Surrogate-model predictions

Crystal, Method, Remark, Result
Pm-3m RuAl(100) on Fm-3m GeTe(110), surrogate r2SCAN+rVV10, this method failed a lab check: work of separation, interface separation energy 3.72 J/m²
Pm-3m YbIn(110) on P63/mmc Ti(10-10), surrogate r2SCAN+rVV10, -, interface separation energy 2.85 J/m²
W(110) (Im3̄m)/TiSe(101̄0) (P6₃/mmc), surrogate r2SCAN+rVV10, -, interface separation energy 2.79 J/m²
Fm-3m Ir(111) on P42/nmc HfO2(101), surrogate r2SCAN+rVV10, this method failed a lab check: work of separation, interface separation energy 1.57 J/m²
Li(110) on a B-terminated YB₂(0001) substrate, surrogate r2SCAN+rVV10, "this method has passed no lab check, and failed one on pairs that react", work of interfacial separation per unit area 4.13 J/m²
P-62m Pd2Si(10-10) on 6H SiC(0001)A, surrogate r2SCAN+rVV10, this method failed a lab check: work of separation, interface separation energy 3.2 J/m²
YRh₂(100) (Fd3̄m)/MgAu(100) (Pm3̄m), surrogate r2SCAN+rVV10, -, interface separation energy 2.73 J/m²
VFeSb(110) (F4̄3m)/BiTaO₄(010) (Pnna), surrogate r2SCAN+rVV10, -, interface separation energy 0.57 J/m²